# Approximate values from a learned model for known or invented materials (not simulated directly)

Formula & Space group & Functional & Result \\
\hline
SrCa3MnAl3Ga8 & Cmcm & ML-r2SCAN & resistivity × MFP, worst axis 54 ×10⁻¹⁶ Ω m² \\
monoclinic ordered In$_{0.25}$Ga$_{0.75}$N & Cm & ML-r2SCAN & E$_g$ (r2SCAN, no SOC) 1.38 eV \\
cubic Al1 Fe5 Ir4 Y1 & F$\bar{4}$3m & ML-r2SCAN & energy of the lowest plasmon mode 18.4 eV \\
tetragonal La4 Sb5 Y1 & I4/mmm & ML-r2SCAN+rVV10 & Im ε$_{inter}$ at ħω = 2 eV 9.9 \\
tetragonal Ir1 Pd3 Sc2 Sn4 & P$\bar{4}$m2 & ML-r2SCAN & plasma frequency along the direction where it is highest 4.13 eV \\
orthorhombic Au1 Ca3 Ni1 & Cmce & ML-r2SCAN & total DOS at the Fermi energy 0.578 per eV per atom \\
Pb2(SO4)F2 & C2/c & ML-r2SCAN0 & volume 14.5 Å³ per atom \\
Sr14Y7Pd8Au7 & Cmcm & ML-r2SCAN & density of electronic states at ε$_F$ 0.622 per eV per atom \\